Values estimated by a neural network for real and hypothetical materials

Task: estimate the ML-HSE06 result for tetragonal Al<sub>3</sub>Co (P4<sub>2</sub>/mnm).
Answer: estimated bandgap energy 0.0 eV

Task: estimate the ML-HSE06 result for orthorhombic Nb<sub>6</sub>AgO<sub>15</sub> (Pmc2<sub>1</sub>).
Answer: estimated bandgap energy 0.0 eV

Task: estimate the ML-GW (G0W0 from r2SCAN) result for orthorhombic PbSCNCl (Pnma).
Answer: estimated bandgap energy 4.7 eV

Task: estimate the ML-HSE06 result for IrAg15Mo8P8 (C2).
Answer: estimated bandgap energy 0.0 eV

Q: What does ML-HSE06 give for trigonal VBaNaF<sub>6</sub> (P312)?
A: The estimated bandgap energy is 3.7 eV.

Q: What does ML-HSE06 give for monoclinic SnBeCu<sub>2</sub>Se<sub>4</sub> (Pc)?
A: The estimated bandgap energy is 1.2 eV.

Q: What does ML-HSE06 give for monoclinic BiScSrS<sub>4</sub> (P2/m)?
A: The estimated bandgap energy is 2.1 eV.

Task: estimate the ML-HSE06 result for hexagonal KHf<sub>2</sub>Si<sub>2</sub>Ni<sub>2</sub>N<sub>7</sub> (P6<sub>3</sub>/mmc).
Answer: estimated bandgap energy 1.9 eV

Q: What does ML-DD-RSH-CAM with spin-orbit coupling give for Tl2TiNb12O33 (P-4m2)?
A: The estimated bandgap energy is 3.6 eV.

Q: What does ML-HSE06 give for cubic CrFeBa<sub>2</sub>O<sub>6</sub> (Fm-3m)?
A: The estimated bandgap energy is 1.0 eV.

Q: What does ML-HSE06 give for orthorhombic AlBiAg<sub>2</sub>S<sub>4</sub> (Pmn2<sub>1</sub>)?
A: The estimated bandgap energy is 2.0 eV.

Task: estimate the ML-HSE06 result for orthorhombic AlIn<sub>2</sub>F<sub>5</sub> (Cmcm).
Answer: estimated bandgap energy 3.0 eV

Task: estimate the ML-HSE06 result for monoclinic Ir<sub>3</sub>VNb<sub>9</sub>S<sub>10</sub> (Cm).
Answer: estimated bandgap energy 0.0 eV

Task: estimate the ML-HSE06 result for Li2TcCl6 (P-31m).
Answer: estimated bandgap energy 3.1 eV

Q: What does ML-GW (G0W0 from r2SCAN) give for tetragonal AlInAu<sub>2</sub>S<sub>4</sub> (I-4)?
A: The estimated bandgap energy is 1.0 eV.

Task: estimate the ML-HSE06 result for C8H7O9Nd (P-1) (remark: 4f levels left out).
Answer: estimated bandgap energy 4.7 eV

Task: estimate the ML-PBE0 result for Cs2ZnZrO4 (F-43m).
Answer: estimated bandgap energy 5.7 eV

Task: estimate the ML-HSE06 result for triclinic NaAu(CN<sub>3</sub>S<sub>2</sub>)<sub>2</sub>·3H<sub>2</sub>O (P-1).
Answer: estimated bandgap energy 3.4 eV

Q: What does ML-HSE06 give for BeSi4O9 (Aem2)?
A: The estimated bandgap energy is 7.5 eV.

Task: estimate the ML-HSE06 result for rhombohedral In<sub>3</sub>Al<sub>2</sub>ScSr<sub>3</sub>Se<sub>12</sub> (R3m).
Answer: estimated bandgap energy 1.8 eV

Q: What does ML-HSE06 give for MnCuS2 (R-3m)?
A: The estimated bandgap energy is 0.0 eV.

Q: What does ML-HSE06 give for orthorhombic KSbO<sub>3</sub> (Pnn2)?
A: The estimated bandgap energy is 3.6 eV.

Q: What does ML-HSE06 give for BiZnSr₂As (Cmc2₁)?
A: The estimated bandgap energy is 0.5 eV.

Task: estimate the ML model of an optimally tuned hybrid result for GaMoO4Br (P-1).
Answer: estimated bandgap energy 4.6 eV

Task: estimate the ML-HSE06 result for monoclinic AgK<sub>4</sub>Rb<sub>3</sub>F<sub>8</sub> (C2/m).
Answer: estimated bandgap energy 5.2 eV

Task: estimate the ML-HSE06 result for cubic Ru<sub>2</sub>Y<sub>2</sub>O<sub>7</sub> (Fd-3m).
Answer: estimated bandgap energy 1.6 eV

Task: estimate the ML-HSE06 result for hexagonal TmRb<sub>3</sub>Si<sub>2</sub>O<sub>7</sub> (P6<sub>3</sub>/mcm) (remark: 4f levels left out).
Answer: estimated bandgap energy 5.4 eV

Q: What does ML-HSE06 give for monoclinic Sn<sub>2</sub>Y<sub>4</sub>Ca<sub>4</sub>As<sub>2</sub>O<sub>19</sub> (C2/c)?
A: The estimated bandgap energy is 4.7 eV.

Q: What does ML-HSE06 give for Ca2CoCu3Ge4 (P-4m2)?
A: The estimated bandgap energy is 0.0 eV.

Q: What does ML-HSE06 give for monoclinic RhCa<sub>4</sub>GeO<sub>6</sub> (C2)?
A: The estimated bandgap energy is 1.4 eV.

Task: estimate the ML-HSE06 result for Cu₂BaSiSbS₃ (Cm).
Answer: estimated bandgap energy 0.6 eV

Q: What does ML-HSE06+D3 give for monoclinic BiAs<sub>3</sub>S<sub>6</sub> (P2<sub>1</sub>/m)?
A: The estimated bandgap energy is 1.3 eV.